Surrogate-model predictions

Compound  Method  Remark  Work of separation [J/m²]
trigonal Rb2PtC2(10-10) grown on rhombohedral NaNO3(10-14)  ML-predicted r2SCAN+rVV10  -  0.37
Ni(111)/BaO(110) interface  ML-predicted r2SCAN+rVV10  this method failed a lab check: a work of adhesion's change between two substrates  1.28
cubic HfB12(100) grown on tetragonal TiAl3(112)  ML-predicted r2SCAN+rVV10  -  3.94
hexagonal InGaO3(10-10) grown on cubic SrZrO3(100)  ML-predicted r2SCAN+rVV10  -  1.4
pyrite-type PdSb2(100) grown on fcc Al(100)  ML-predicted r2SCAN+rVV10  -  1.29
tetragonal Ba2PbO4(110) grown on trigonal GeO2(10-10)  ML-predicted r2SCAN+rVV10  -  2.2
rhombohedral Tl2O(0001) grown on orthorhombic AlGaN2(010) [wurtzite (10-10)]  ML-predicted r2SCAN+rVV10  -  0.68
WC-type MoP(10-10) grown on cubic BaS(100)  ML-predicted r2SCAN+rVV10  this method failed a lab check: work of separation  0.68